Estimated by a model fitted to DFT

P6/mmm TaB2(10-12) on Cmcm LaRh(010) by ML-estimated r²SCAN+rVV10 → ideal work of separation 2.61 J m⁻²
cubic Cs$_2$PbCl$_6$(110) on a cubic La$_2$Hf$_2$O$_7$(110) substrate by ML-estimated r²SCAN+rVV10 → ideal work of separation 0.75 J m⁻²
WC-type MoP(10-11) on an anti-ThCr2Si2-type La$_2$BiO$_2$(101) substrate by ML-estimated r²SCAN+rVV10 → ideal work of separation 1.74 J m⁻²
Cu(001) in contact with ZnO(11−20) by ML-estimated r²SCAN+rVV10 (remark: this method failed a lab check: a work of adhesion's change between two substrates) → ideal work of separation 1.52 J m⁻²
tetragonal TiAl(101) on an orthorhombic TiSi(001) substrate by ML-estimated r²SCAN+rVV10 → ideal work of separation 3.06 J m⁻²
P63/mmc Zr(10-11) on R-3m KLaS2(10-11) by ML-estimated r²SCAN+rVV10 (remark: this method failed a lab check: work of separation) → ideal work of separation 1.34 J m⁻²
orthorhombic Cu$_2$SnTe$_3$(010) on a tetragonal Ca$_2$ZnN$_2$(001) substrate by ML-estimated r²SCAN+rVV10 (remark: this method failed a lab check: work of separation) → ideal work of separation 0.62 J m⁻²
orthorhombic KAuO$_2$(010) on a spinel ZnRh$_2$O$_4$(100) substrate by ML-estimated r²SCAN+rVV10 → ideal work of separation 1.22 J m⁻²
Pm-3m TiIr3(110) on R-3c LaAlO3(0001) by ML-estimated r²SCAN+rVV10 (remark: this method failed a lab check: work of separation) → ideal work of separation 1.65 J m⁻²
trigonal Ni$_2$In$_3$(0001) on a rhombohedral NaLuS$_2$(0001) substrate by ML-estimated r²SCAN+rVV10 (remark: this method failed a lab check: work of separation) → ideal work of separation 0.57 J m⁻²
fcc Pb(100) on a vacancy-ordered double perovskite Cs$_2$ZrCl$_6$(100) substrate by ML-estimated r²SCAN+rVV10 (remark: this method failed a lab check: work of separation) → ideal work of separation 0.18 J m⁻²
K2PtCl4(001) [P4/mmm] with an Ag2BaGeS4(001) [I-42m] overlayer by ML-estimated r²SCAN+rVV10 → ideal work of separation 0.38 J m⁻²
P63/mmc Zn(0001) on P-1 Fe3Al2Si3(001) by ML-estimated r²SCAN+rVV10 (remark: this method failed a lab check: work of separation) → ideal work of separation 2.53 J m⁻²
monoclinic CaTiSiO$_5$(100) on a hexagonal CaAgAs(10-10) substrate by ML-estimated r²SCAN+rVV10 → ideal work of separation 1.02 J m⁻²
bcc Na(110) on a tetragonal Pd$_4$S(110) substrate by ML-estimated r²SCAN+rVV10 → ideal work of separation 1.88 J m⁻²
cubic NaBr(110) on a double perovskite Ca$_3$WO$_6$(10-1) substrate by ML-estimated r²SCAN+rVV10 → ideal work of separation 0.96 J m⁻²
Im-3m Fe(111) on P63/mmc Zr2N2S(0001) by ML-estimated r²SCAN+rVV10 (remark: this method failed a lab check: work of separation) → ideal work of separation 2.41 J m⁻²
cubic TmMg(100) on an orthorhombic ZnSb(001) substrate by ML-estimated r²SCAN+rVV10 (remark: this method failed a lab check: work of separation) → ideal work of separation 2.25 J m⁻²
cubic MgPd(110) on an orthorhombic Ru$_2$Si(001) substrate by ML-estimated r²SCAN+rVV10 → ideal work of separation 2.92 J m⁻²
hexagonal Ta$_2$AlC(0001) on a B$_{27}$-TiB(101) substrate by ML-estimated r²SCAN+rVV10 → ideal work of separation 4.8 J m⁻²
orthorhombic MoP$_2$(010) on a tetragonal Nb$_5$Se$_4$(100) substrate by ML-estimated r²SCAN+rVV10 → ideal work of separation 0.63 J m⁻²
Fm-3m SrF2(110) on Fm-3m Rb2Te(111) by ML-estimated r²SCAN+rVV10 → ideal work of separation 0.27 J m⁻²
cubic TaIr$_3$(100) on a fcc Ni(100) substrate by ML-estimated r²SCAN+rVV10 → ideal work of separation 5.49 J m⁻²
orthorhombic Fe$_3$C(010) on an orthorhombic OsP$_2$(010) substrate by ML-estimated r²SCAN+rVV10 (remark: this method failed a lab check: work of separation) → ideal work of separation 3.83 J m⁻²
orthorhombic LaOS(110) on a trigonal La$_2$O$_2$Se(0001) substrate by ML-estimated r²SCAN+rVV10 → ideal work of separation 0.88 J m⁻²
hexagonal ScB$_2$(11-20) on a ferroelectric orthorhombic ZrO$_2$(100) substrate by ML-estimated r²SCAN+rVV10 (remark: this method failed a lab check: work of separation) → ideal work of separation 1.99 J m⁻²
Ta(110) in contact with Y$_2$Si$_2$O$_7$(111) by ML-estimated r²SCAN+rVV10 (remark: this method failed a lab check: a work of adhesion's change between two substrates) → ideal work of separation 1.44 J m⁻²
CsCl-type SmRh(111) on a cubic Pd$_3$Sn(111) substrate by ML-estimated r²SCAN+rVV10 → ideal work of separation 2.93 J m⁻²
orthorhombic PtGe(001) on a PbFCl-type LaSF(001) substrate by ML-estimated r²SCAN+rVV10 (remark: this method failed a lab check: work of separation) → ideal work of separation 0.78 J m⁻²
NiAs-type RhTe(10-10) on a hexagonal Zr(0001) substrate by ML-estimated r²SCAN+rVV10 → ideal work of separation 3.26 J m⁻²
Fm-3m NbN(100) on P6/mmm ScB2(0001) by ML-estimated r²SCAN+rVV10 → ideal work of separation 3.79 J m⁻²
hexagonal Cr$_2$AlC(0001) on an orthorhombic CsS(010) substrate by ML-estimated r²SCAN+rVV10 (remark: this method failed a lab check: work of separation) → ideal work of separation 1.59 J m⁻²